Source of all values: a machine-learned model estimating the named method's output, not calculations or measurements. Some random noise has been added.

The relaxed work of separation (impurity left on the energetically preferred surface) for La2O3 (0001) (A-type sesquioxide structure) covered first with 7.5e14 carbon atoms per square centimetre and then with Sb (0001) (remark: not checked against measurements), according to surrogate r2SCAN, is 0.52 J/m^2.
Our surrogate HSE06 estimate of the E_bind (neutral pair from neutral constituents, positive if bound) for the Ba–Cl complex (Ba(Mg)–Cl(i)) in rocksalt magnesium oxide is 1.4 eV.
The surrogate r2SCAN functional places the interface segregation energy (referenced to the dopant inside the semiconductor, negative if the best interface site attracts it) for a single carbon atom replacing Si at the interface of Sc3Si5 on Si (001) (remark: an idealized interface) at -0.2 eV.
The predicted dopant segregation energy (positive if the dopant prefers the semiconductor interior to every interface site) for the C_Si substitutional defect at the interface of PtZn on SiGe (110) (remark: an idealized interface), using surrogate r2SCAN, is -0.7 eV.
As for Pb (111) on Nb-terminated NbB2 (0001) (aluminium diboride structure) with an amount of chlorine equivalent to 0.57 ML where the two meet (remark: not checked against measurements), the work of separation after relaxation with surrogate r2SCAN comes out at 0.4 J/m^2.
Using surrogate HSE06, we find that the binding energy (positive if they attract) (between neutral defects) for the complex formed by a vacancy on the La sublattice and a vanadium substitutional on La in rhombohedral AlLaO$_3$ (R-3c) is 4.25 eV.
The surrogate HSE06 value of the pairing energy for neutral defects (positive means attraction) for the Ru_i–Co_Ge complex in rutile GeO2 (P42/mnm, no. 136) is 3.4 eV.
With the surrogate HSE06 functional, the binding energy (positive if they attract) (between neutral defects) for the Pt_Ce–Ta_i pair in fluorite CeO2 works out to 4.56 eV.
The surrogate r2SCAN functional places the segregation energy (best interface site versus semiconductor bulk, negative values favour pile-up) for an interstitial sulfur atom at the interface of GdSi2 on Si (001) (remark: an idealized interface) at -4.60 eV.
The surrogate HSE06 result for the sequential binding energy (energy with which the preformed neutral cluster holds one further neutral interstitial) of diamond-cubic Ge containing one nitrogen atom in an interstitial position attached to a vacancy with one As on neighbouring lattice sites is about 3.0 eV.
For the S–P complex (S_{As}–P_{As}) in cubic boron arsenide (F-43m), we find the surrogate HSE06 Eb for neutral pair from neutral constituents (positive if bound) to be 0.7 eV.
We consider a vacancy on the oxygen sublattice adjacent to vanadium replacing gallium in Ga1 In1 O4 Zn1 (#10, ordered alloy), for which the surrogate HSE06 pair binding energy for neutral defects (positive if bound) is 0.0 eV.
The short answer is that the surrogate r2SCAN best-site segregation energy for the Mn_i defect at the Si (111) face beneath a layer of ScIr (relaxed from COD 1537629) (remark: an idealized interface) is -1.8 eV.
For Nb2O5 (111) (B-type pentoxide structure) covered first with oxygen at 3.0 atoms per nm² and then with Ta (110) (remark: not checked against measurements), the surrogate r2SCAN relaxed separation work is about 1.44 J/m^2.
The predicted relaxed film-substrate work of separation for Mg (0001) on YOF (0001) (rhombohedral oxyfluoride structure) with sulfur at an areal density of 3.5 nm^-2 where the two meet (remark: this method failed a lab check: a work of adhesion's change between two substrates), using surrogate r²SCAN+rVV10, is 0.5 J/m^2.
